These calculated values have been blurred a little, so none is exact

Compound; Symmetry; System; Functional; Remark; Result
m-HfO2; -; vacancy-calcium pair (V_{O}–Ca_{Hf}); approximate HSE; -; (0/1−) acceptor level above the valence band 4.68 eV
zircon-type HfSiO4; -; hafnium-site lanthanum; approximate HSE; -; (1+/0) donor level above the valence band 0.33 eV
monoclinic ZrO2; -; silicon-hafnium pair (Si_{Zr}–Hf_{Zr}); approximate HSE; -; (1+/0) donor level above the valence band 0.61 eV
4H-SiC; P63mc; vanadium (V, which isn't a vacancy) on Si's site next to interstitial C; approximate HSE; -; (2+/1+) double donor level above the valence band 0.67 eV
α-Al2O3; R-3c, #167; silicon-gallium pair (Si_{Al}–Ga_{Al}); approximate HSE; some electrons of Ga_Al–Si_Al(-3) may be the host's own; (1−/3−) transition level above the valence band 7.49 eV
Ge-I; -; hydrogen-vacancy pair (H_{i}–V_{Ge}); approximate HSE; -; (1−/2−) double acceptor level above the valence band -0.16 eV
rutile SnO2; P42/mnm; In on Sn's site next to Zn on Sn's site; approximate HSE; "the host may rearrange around In_Sn–Zn_Sn(0); the host may rearrange around In_Sn–Zn_Sn(-1)"; (0/1−) acceptor level above the valence band 0.99 eV
wurtzite GaN; P63mc, #186; nitrogen-boron pair (N_{i}–B_{Ga}); approximate HSE; -; (3+/2+) triple donor level above the valence band 0.33 eV